Estimates, from a fitted model

# ML-estimated volume per atom [Å³ per atom]; ML-estimated shear modulus [GPa]; ML-estimated Vickers hardness [GPa]
As1 Cs5 H6 Mo8 O32: 15.87 13.9 2.36
cubic La1 Mg1 O3 Rb1 (P2_13, No. 198): 16.72 38.9 5.1
Ho1 In1 Ni1: 19.85 35.5 3.96
Cl2 I1 K1 O2: 23.5 7.2 0.59
As2 Ho1 Ru2: 16.94 63 4.37
B2 Ba2 Br1 O6 Yb1: 15.94 35.0 6.6
H5 In1 O7 Sb2: 11.57 17.9 2.32
Zn0.96Cu0.03Pb0.0092Si0.0008CO3: 9.52 51 4.65
Sb1 Si1 Tb1: 23.0 47.9 4.85
tetragonal Cd4 Mg1 Se5 (I-4, No. 82): 27.4 15.6 1.07
rhombohedral As3 Na1 O12 Sn4 (R3c, No. 161): 14.51 30.4 5.6
K1 Ni2: 17.89 25.6 2.60
RbTi2AlO6: 12.95 63 9.5
Br2 H13 O20 P1: 10.94 7.9 1.05
Al4 B3 H7 O6: 10.92 26.4 4.59
SrLaAgSe3: 26.8 25.1 1.73
LuLaSe2O: 22.4 36.6 3.74
Li0.02Zr0.98: 23.2 36.5 1.41
B2 Mo2 Pd1: 11.12 144 14.9
Ba3Li3AlP4: 24.1 29.2 4.05
Nb3 S6 Tl1: 21.2 34.7 3.58
Li0.6Sn2As1.6Si0.4: 25.5 22.4 3.05
I1 K4 Na1 O6: 16.12 23.1 1.77
In1 La1 O1 Se2: 22.7 28.5 2.84